Approximate values from a learned model for possibly hypothetical materials (not simulated directly).

[ML-r2SCAN+rVV10 shifted to the HSE06 gap] Br4CeCl2Rb2 (space group No. 139): direct absorption at 589 nm = 0.0 per μm
[ML-r2SCAN shifted to the HSE06 gap] Sc2GeTaN5 (space group Cmc21): direct absorption at 589 nm = 2.3 per μm
[ML-r2SCAN shifted to the HSE06 gap] ZnS2O6F2 (space group P21/c): direct absorption at 589 nm = 0.0 per μm
[ML-r2SCAN+rVV10 shifted to the HSE06 gap] C22H24Hf2O8 (space group No. 26): direct absorption at 589 nm = 0.0 per μm
[ML-r2SCAN shifted to the HSE06 gap] BrLa3Mo7O25Zn7 (space group No. 8): direct absorption at 589 nm = 4.2 per μm
[ML-r2SCAN+rVV10 shifted to the HSE06 gap] CsLiO3P (space group No. 12): direct absorption at 589 nm = 0.0 per μm
[ML-r2SCAN shifted to the HSE06 gap] CaO6TeTi (space group No. 149): direct absorption at 589 nm = 0.0 per μm
[ML-r2SCAN+U shifted to the HSE06 gap] O6RuSbSn (space group No. 163): direct absorption at 589 nm = 4.1 per μm
[ML-r2SCAN shifted to the HSE06 gap] Ca3F2S2 (space group No. 199): direct absorption at 589 nm = 0.0 per μm
[ML-r2SCAN+rVV10 shifted to the HSE06 gap] Ba5In4S7Se4 (space group No. 44): direct absorption at 589 nm = 0.0 per μm
[ML-r2SCAN shifted to the HSE06 gap] LaN5TiVY (space group No. 2): direct absorption at 589 nm = 0.2 per μm
[ML-r2SCAN shifted to the HSE06 gap] AsF11NRb (space group No. 62): direct absorption at 589 nm = 0.0 per μm
[ML-r2SCAN shifted to the HSE06 gap] BePuF6 (space group R-3m): direct absorption at 589 nm = 0.0 per μm
[ML-r2SCAN+rVV10 shifted to the HSE06 gap] cesium iron calcium chloride Cs2Fe2CaCl6 (space group No. 12): direct absorption at 589 nm = 0.0 per μm
[ML-r2SCAN+rVV10 shifted to the HSE06 gap] C15H17CuBr5O (space group P21): direct absorption at 589 nm = 0.0 per μm
[ML-r2SCAN+U shifted to the HSE06 gap] Mo2NaO15P3RhTl (space group No. 59): direct absorption at 589 nm = 0.0 per μm
[ML-r2SCAN+rVV10 shifted to the HSE06 gap] C5H7Br3O2 (space group No. 2): direct absorption at 589 nm = 0.0 per μm
[ML-r2SCAN shifted to the HSE06 gap] barium calcium oxide Ba2CaO3 (space group No. 15): direct absorption at 589 nm = 0.0 per μm
[ML-r2SCAN+rVV10 shifted to the HSE06 gap] lithium bismuth tin telluride LiBiSnTe3 (space group No. 11): direct absorption at 589 nm = 59.5 per μm
[ML-r2SCAN+rVV10 shifted to the HSE06 gap] C12H14F4N2O2Sb (space group No. 2): direct absorption at 589 nm = 0.0 per μm
[ML-r2SCAN+U shifted to the HSE06 gap] CoO12P4Rb2 (space group No. 8): direct absorption at 589 nm = 0.0 per μm
[ML-r2SCAN shifted to the HSE06 gap] KP3 (space group P1): direct absorption at 589 nm = 0.0 per μm
[ML-r2SCAN+U shifted to the HSE06 gap] rubidium molybdenum vanadium chloride Rb2Mo6VCl18 (space group No. 148): direct absorption at 589 nm = 0.0 per μm
[ML-r2SCAN+U shifted to the HSE06 gap] vanadium difluoride (VF2) (space group No. 62): direct absorption at 589 nm = 0.0 per μm